formula & space group & case & theory & remark & result \\
\hline
orthorhombic VScO₄ & Cmcm & C-on-O substitution & ML-HSE06 & further charges may be stable & transition level above valence band (0/-1) 3.40 eV \\
α-Gd₂NCl₃ & - & - & ML-r2SCAN & without LO-TO splitting & top optical phonon 619 cm-1 \\